Estimated by a model fitted to DFT

rhombohedral LiTaO3, Pt_int in charge state +2 | surrogate r2SCAN | migration enthalpy 1.95 eV
TiO2 (P42/mnm), F on the O site paired with a O vacancy with charge +3, rutile | ML-predicted r2SCAN | migration energy 1.04 eV